Crystal; Symmetry; System; Theory; Remark; Result
BP3O6N2; C2; N vacancy, in the growth that favours it most; ML-r2SCAN with HSE06 band edges; further charges may be stable; defect formation energy at mid-gap 2.56 eV
monoclinic Ga2InAs3; #9; substitutional zinc impurity at the gallium site; an ML model of the study of a defect (r2SCAN+rVV10, against HSE06's band edges); further charges may be stable; defect formation energy at mid-gap under the most favorable growth conditions 0.03 eV
trigonal BPH; #156; substitutional sulfur impurity at the phosphorus site; an ML model of the study of a defect (r2SCAN+rVV10, against HSE06's band edges); further charges may be stable; defect formation energy at mid-gap under the most favorable growth conditions 1.31 eV
GaSb; F-43m; interstitial O; an ML model of the study of a defect (r2SCAN, against HSE06's band edges); further charges may be stable; defect formation energy at mid-gap under the most favorable growth conditions 1.75 eV
defect chalcopyrite Al2ZnTe4; -; interstitial hydrogen atom, under the most favorable growth conditions for the defect; ML-r2SCAN+rVV10 with HSE06 band edges; further charges may be stable; defect formation energy at mid-gap 1.74 eV
monoclinic Mo3BaO10; #14; substitutional nickel impurity at the molybdenum site, under the most favorable growth conditions for the defect; ML-r2SCAN with HSE06 band edges; further charges may be stable; defect formation energy at mid-gap 4.19 eV
orthorhombic HfMnO4; #65; substitutional tantalum impurity at the hafnium site, under the most favorable growth conditions for the defect; ML-r2SCAN with HSE06 band edges; further charges may be stable; defect formation energy at mid-gap -0.34 eV
orthorhombic ZnMgP2S7; #63; substitutional selenium impurity at the sulfur site, under the most favorable growth conditions for the defect; ML-r2SCAN with HSE06 band edges; further charges may be stable; defect formation energy at mid-gap 0.12 eV